A fitted model's guesses for known or invented materials (not simulated directly):

crystal & symmetry & system & method & remark & result \\
\hline
amorphous Ge65In9S14Te12 & - & - & ML-r2SCAN+rVV10 & a learned potential made the glass & density 5.13 g/cc \\
InP(110) [F$\bar{4}$3m] on top of ZrO$_2$(111) [P2$_1$/c] & - & - & ML-r2SCAN+rVV10 with HSE06 band edges & - & hole barrier from the film into the substrate 2.63 eV \\
monoclinic FePS & P2$_1$/c & $\mathrm{Cl_{S}}$ & ML-r2SCAN with HSE06 band edges & further charges may be stable & (+1/0) CTL above the VBM 0.66 eV \\
HgCdTe$_2$(001) [P$\bar{4}$m2] [zincblende (100)] on top of AlInAs$_2$(100) [P$\bar{4}$m2] [zincblende (110)], lattice match 3 & - & - & ML-r2SCAN+rVV10 with HSE06 band edges & - & hole barrier from the film into the substrate 0.12 eV \\
tetragonal Ti$_{11}$Ge$_4$Si & I422 & - & ML-DFT (PBEsol) & - & estimated E$_{gap}$ 0.00 eV \\
tetragonal ZrMnMo$_2$Ir & I4/mmm & - & ML-r2SCAN meta-GGA & - & bulk modulus K 196 GPa \\
trigonal K$_3$Na$_2$AgW$_3$F$_{18}$ & P$\bar{3}$1c & at 300 K & ML-r2SCAN+U & - & k$_L$ (no isotope scattering) 0.60 W m⁻¹ K⁻¹ \\
Ni & Fm-3m & dilute Ga solute & ML-r2SCAN meta-GGA & - & enthalpy of solution from the pure element -0.98 eV \\
Pm-3m SrTl(111) on Imm2 SrSi6N8(010) & - & - & ML-r2SCAN+rVV10 with HSE06 band edges & this method failed a lab check & n-SBH 2.39 eV \\
monoclinic Tm$_7$Fe$_4$Tc$_7$N$_{15}$ & Cm & - & ML-DFT (PBEsol) & - & bulk modulus K 236 GPa \\
orthorhombic Sb$_2$O$_3$N & Cmmm & - & ML-r2SCAN, from the Fermi surface & - & ⟨ω$_p$⟩ 3.15 eV \\
hexagonal KLi$_6$Ta$_4$B$_{16}$ & P6/mmm & - & ML-r2SCAN meta-GGA & - & G 61 GPa \\
tetragonal K$_2$ZnGeTe$_4$ & I$\bar{4}$2m & - & ML-r2SCAN+rVV10 & - & bulk modulus K 23.0 GPa \\
AgCd2AlSe4 & I-42m & (101) surface, from the bulk band edges & ML-r2SCAN+rVV10 & - & ionization potential (IP) 5.91 eV \\
amorphous aluminum boron silicon oxynitride (Al$_{0.73}$B$_{0.21}$Si$_{0.06}$O$_{1.21}$N$_{0.213}$) & - & - & ML-r2SCAN with HSE06's shift & a learned potential made the glass; this method failed a lab check & estimated E$_g$ (Tauc) 5.55 eV \\
TiTe$_2$(0001) [P$\bar{3}$m1]/BeO(0001)A [P6$_3$mc] interface & - & - & ML-r2SCAN+rVV10 with HSE06 band edges & this method failed a lab check & n-SBH 5.58 eV \\
Hf$_5$Te$_4$(110) [I4/m] grown on InTe(111) [Fm$\bar{3}$m] & - & - & ML-r2SCAN+rVV10 & this method failed a lab check & ideal work of separation (W$_{sep}$) 0.89 J/m2 \\
orthorhombic ScHBr$_2$ & Immm & (011)-oriented surface & ML-r2SCAN meta-GGA & - & ionization potential (IP) 7.02 eV \\
Mn3BiAsP3Pd12 & P21/m & (100) surface & ML-r2SCAN meta-GGA & - & E$_{ads}$(N) from r2SCAN 0.71 eV \\
amorphous Al$_{0.6}$Ge$_{0.4}$O$_{1.7}$ gate dielectric on SiGe$_3$ & - & - & ML-r2SCAN with hybrid band edges & a learned potential made the glass; this method failed a lab check & electron barrier from the semiconductor into the insulator 1.56 eV \\
triclinic Mn$_{17}$Fe$_{13}$O$_{40}$ & P$\bar{1}$ & - & ML-r2SCAN+U & - & formation enthalpy -1.87 eV per atom \\
monoclinic CaMnAl$_2$O$_6$ & P2$_1$/c & (011)-oriented surface & ML-r2SCAN meta-GGA & - & surface energy σ 1.53 J/m2 \\
CaAg(001) [Cmcm]/Sb$_2$Se$_3$(100) [Pnma] interface & - & - & ML-r2SCAN+rVV10 with HSE06 band edges & this method failed a lab check & n-SBH 0.31 eV \\
monoclinic SrFeSbO$_5$ & C2/c & (001)-oriented surface, from the bulk band edges & ML-HSE06 hybrid DFT & - & ionization potential (IP) 7.10 eV \\